Estimates, from a fitted model

Columns: ML-estimated highest Γ-point phonon frequency [cm-1]; ML-estimated Debye temperature θ_D [K]; ML-estimated thermal conductivity [W/(cm K)]; ML-estimated melting temperature [K]; ML-estimated volume per atom [Å³ per atom]
Rb6MnCl8: 194, 182, 0.009, 836, 32.6
LuSnF7 [P21]: 665, 297, 0.026, 1190, 14.59
Al₂GeO₄: 887, 518, 0.043, 1547, 12.28
GaSeI7: 254, 103, 0.0063, 421, 42.4
NdB₄Sc₃O₁₂: 1340, 572, 0.055, 1779, 10.92
Zn₅In₂Se₈: 229, 233, 0.038, 1456, 24.6
CrKCs₂C₆As₆: 1451, 165, 0.017, 839, 27.2
CdNaSb: 163, 179, 0.011, 933, 27.0
SbTlGe₃O₉: 933, 341, 0.029, 1351, 15.31